{"compound": "a-(In2O3)0.333(SnO2)0.56(MgO)0.107", "method": "ML-r²SCAN+rVV10", "remark": "a learned potential made the glass", "formation energy E_f [eV per atom]": -1.8}
{"compound": "a-(SnO2)0.793(Al2O3)0.117(GeO2)0.089", "method": "ML-r²SCAN+rVV10", "remark": "a learned potential made the glass", "formation energy E_f [eV per atom]": -2.0}
{"compound": "amorphous Ga44Bi29Zn27 oxide", "method": "ML-r²SCAN+rVV10", "remark": "a learned potential made the glass", "formation energy E_f [eV per atom]": -1.7}
{"compound": "amorphous Si59Co33Ni8 oxide", "method": "ML-r²SCAN+rVV10", "remark": "a learned potential made the glass", "formation energy E_f [eV per atom]": -2.6}
{"compound": "a-(ZnO)0.659(Ga2O3)0.176(SnO2)0.165", "method": "ML-r²SCAN+rVV10", "remark": "a learned potential made the glass", "formation energy E_f [eV per atom]": -1.7}
{"compound": "a-Si0.84Mg0.16O1.679N0.107", "method": "ML-r²SCAN+rVV10", "remark": "a learned potential made the glass", "formation energy E_f [eV per atom]": -2.8}
{"compound": "a-(Ta2O5)0.6(Y2O3)0.4", "method": "ML-r²SCAN+rVV10", "remark": "a learned potential made the glass", "formation energy E_f [eV per atom]": -3.4}
{"compound": "amorphous Ti44Zr44Al12", "method": "ML-DFT (r2SCAN)", "remark": "a learned potential made the glass", "formation energy E_f [eV per atom]": 0.0}
{"compound": "a-(GeO2)0.83(Nb2O5)0.17", "method": "ML-r²SCAN+rVV10", "remark": "a learned potential made the glass", "formation energy E_f [eV per atom]": -2.1}
{"compound": "a-Sn12Se88", "method": "ML-r²SCAN+rVV10", "remark": "a learned potential made the glass", "formation energy E_f [eV per atom]": 0.0}
{"compound": "a-Si0.52Al0.39Zr0.09O0.921N0.589", "method": "ML-r²SCAN+rVV10", "remark": "a learned potential made the glass", "formation energy E_f [eV per atom]": -2.3}
{"compound": "amorphous W92Mo8 oxynitride with 25% N", "method": "ML-r²SCAN+rVV10", "remark": "a learned potential made the glass", "formation energy E_f [eV per atom]": -1.9}